{"formula": "Cs2MgF4", "sg": "I4/mmm", "xc": "ML-r2SCAN shifted to the HSE06 gap", "efficiency of an ideal solar cell 0.5 μm thick by direct absorption [%]": 0.0}
{"formula": "film of Pt(111) on rock salt-structured VC(001)", "xc": "ML-r2SCAN+rVV10", "remark": "this method failed a lab check", "contact angle [degrees]": 62}
{"formula": "La3Ti9Co5Ge3O12", "sg": "R-3m", "xc": "ML-r2SCAN", "resistivity times mean free path [×10⁻¹⁶ Ω m²]": 68}
{"formula": "Ba2AlAuSi2", "sg": "P-4m2, tetragonal", "xc": "ML-r2SCAN", "lowest plasmon [eV]": 11.3}
{"formula": "SrSmGa3O7", "sg": "Cmm2, orthorhombic", "xc": "ML-r2SCAN and HSE06", "elastic constant (C66) [GPa]": 42.9}
{"formula": "B2PdSe6", "sg": "C2/m, monoclinic", "xc": "ML-r2SCAN+rVV10", "net moment [μB per atom]": 0.000}
{"formula": "film of Ni2Ge(001) (Pnma) on AlN(11-20) (P63mc)", "xc": "ML-r2SCAN+rVV10", "shortest distance across [Å]": 1.91}
{"formula": "Hf3Al3Rh", "sg": "Fd-3m", "xc": "ML-r2SCAN", "Young's modulus [GPa]": 212}
{"formula": "GaBi3P2O7F8", "sg": "C2/m, monoclinic", "xc": "ML-r2SCAN", "isochoric specific heat at 298 K [J/(g K)]": 0.388}
{"formula": "Hf2NbMo", "sg": "F-43m", "xc": "ML-r2SCAN", "interband ε2 (5 eV)": 12.9}
{"formula": "CaPt7In2P2", "sg": "Imma, orthorhombic", "xc": "ML-r2SCAN", "cohesive energy with spin-orbit coupling [eV/atom]": 4.78}
{"formula": "Sc3NiAg2O7", "sg": "P43212, tetragonal", "xc": "ML-r2SCAN", "hole mass (in the ab plane) [m_e]": 5.8}
{"formula": "La2AuGaSe5", "sg": "Cmc21", "xc": "ML-r2SCAN+rVV10 shifted to the HSE06 gap", "onset of direct absorption at 1 per μm [eV]": 1.46}
{"formula": "Zn3GaB6PO12", "sg": "R3m, rhombohedral", "xc": "ML-r2SCAN", "largest shear d [pC/N]": 1.10}
{"formula": "ZnBe2(BO3)2", "sg": "Fddd, orthorhombic", "xc": "ML-r2SCAN shifted to the HSE06 gap", "birefringence at long wavelengths": 0.074}
{"formula": "CsSrVS4", "sg": "P-1", "xc": "ML-r2SCAN+rVV10", "elastic constant (C13) [GPa]": 13}
{"formula": "KNaSeO3", "sg": "P-3m1, trigonal", "xc": "ML-r2SCAN", "distance to the next valence band [eV]": 0.020}
{"formula": "LiHgZn2BS5", "sg": "P1", "case": "P on S's site", "xc": "ML-r2SCAN+rVV10, against HSE06's band edges", "defect's deepest level, from the nearer band edge [eV]": 1.07}
{"formula": "CsRbSiSeS2", "sg": "C2/m, monoclinic", "xc": "ML-r2SCAN+SOC", "conduction spin splitting [meV]": 0.0}
{"formula": "TbTa2Cu3B6Pt8", "sg": "I4/mmm, tetragonal", "xc": "ML-r2SCAN", "wavelength (dip in reflectance) [nm]": 535}
{"formula": "BiCrSnO6", "sg": "P42nm, tetragonal", "xc": "ML-r2SCAN+U", "distance to the next valence band of its spin [eV]": 0.002}
{"formula": "S14H28CoN2O12", "sg": "P-1", "case": "(001) surface", "xc": "ML-r2SCAN+U+rVV10", "estimated gap at face [eV]": 1.87}
{"formula": "BaHf6N8", "sg": "P2/m, monoclinic", "xc": "ML-r2SCAN+rVV10", "resistivity times mean free path along best axis [×10⁻¹⁶ Ω m²]": 19.5}
{"formula": "Hf3H2N6O2", "sg": "P212121, orthorhombic", "xc": "ML-r2SCAN+SOC", "conduction spin splitting [meV]": 1.6}
{"formula": "Sc3Ir2Au3", "sg": "P-62m", "xc": "ML-r2SCAN", "wavelength (dip in reflectance) [nm]": 462}
{"formula": "Bi2CdTe4", "sg": "Fd-3m, cubic", "case": "at 300 K", "xc": "ML-r2SCAN+rVV10", "frequency below which heat is carried (90%) [cm-1]": 59.0}
{"formula": "Sm6MgGe2S14", "sg": "P3", "xc": "ML-r2SCAN+rVV10 and r2SCAN", "highest polar longitudinal frequency [cm-1]": 443}
{"formula": "K2Sn2Se5", "sg": "C2/c, monoclinic", "xc": "ML-r2SCAN+rVV10", "hole density of states mass [m_e]": 2.97}
{"formula": "Ta5VMn4", "sg": "C2", "xc": "ML-r2SCAN", "bulk over shear modulus": 2.13}
{"formula": "Tl3FeS3F15", "sg": "C2/m", "xc": "ML-r2SCAN+U shifted to the HSE06 gap", "onset of direct absorption at 1 per μm [eV]": 3.44}
{"formula": "Ba2Ga2O5", "sg": "Ima2, orthorhombic", "xc": "ML-r2SCAN", "total infrared intensity [km/mol]": 6273}
{"formula": "KAgCO3", "sg": "Ibca, orthorhombic", "xc": "ML-r2SCAN", "highest longitudinal phonon frequency at gamma [cm-1]": 1544}